Ba$_4$Cu$_2$NiPdPt$_{12}$ (I4/mmm)
functional: ML-r2SCAN
daylight through a 10 nm film: 23.0 %